{"formula": "Sr₂NiPdGa₆", "sg": "R3̄m", "xc": "ML-r²SCAN", "plasma frequency [eV]": 3.21}
{"formula": "TbCo2As2", "sg": "I4/mmm", "xc": "ML-r²SCAN", "bulk modulus B [GPa]": 130}